Surrogate-model predictions for possibly hypothetical materials (not first-principles results):

With ML-r²SCAN, we obtain for the Zr$_5$MnSb$_3$ (10$\bar{1}$1) surface (space group P6$_3$/mcm) a surface energy γ of 1.4 J/m^2.